| crystal | symmetry | system | theory | remark | result |
|---|---|---|---|---|---|
| FrCuF3 | I4/mcm, No. 140 | interstitial F | ML-r2SCAN with HSE06 band edges | further charges may be stable | (−1/0) level relative to the valence band maximum 1.90 eV |
| FeVMoO7 | P-1 | - | ML-DFT-r2SCAN | - | total (electronic + ionic) dielectric constant 11.7 |
| Zn3B6O11F2 | P21, No. 4 | - | ML-DFT-r2SCAN | - | average electron effective mass 0.62 m_e |
| β-Al1.25In0.25Ga0.5O3/β-Al1.5In0.5O3 on β-Al0.25In0.25Ga1.5O3(010) | - | - | an ML model of a dielectric-dependent hybrid+SOC | this method failed a lab check | valence band discontinuity ΔEv (positive if higher in β-Al1.25In0.25Ga0.5O3) 0.10 eV |
| CrFe/alumina | - | - | ML-DFT-r2SCAN | a learned potential made the glass | work of adhesion Wad for rigid separation 2.37 J/m^2 |
| Cm AlGa3N4(010) [wurtzite (11-20)] on Pnma Ru4Si3(001) | - | - | ML-r2SCAN+rVV10 | this method failed a lab check | work of separation 2.37 J/m^2 |
| amorphous lead tantalum oxide (Ta/(Pb+Ta) = 0.38) | - | - | ML-r2SCAN+rVV10 | a learned potential made the glass | mass density 8.23 g cm⁻³ |
| a-SbSe9 | - | - | ML-DFT-HSE06 | a learned potential made the glass | predicted gap without tail states 1.87 eV |
| a-Ga-C-N (35 at.% C and 7 at.% N, balance Ga, ρ = 2.583 g/cm³) | - | - | ML-r2SCAN+rVV10 | a learned potential made the glass | formation energy E_f 0.18 eV per atom |
| CaAg6C2 | P4/mmm, No. 123 | - | ML-r2SCAN+rVV10, from the Fermi surface | - | mean intraband plasma frequency 4.91 eV |
| Pt(001) on Bi2O3(−101) (bismite structure) | - | - | ML-r2SCAN+rVV10 with HSE06 band edges | - | Schottky barrier Φn 1.93 eV |
| Ca9Nb22Cr4W3O22 | P63/mmc, No. 194 | - | ML-DFT-r2SCAN | - | predicted band-gap energy 0.00 eV |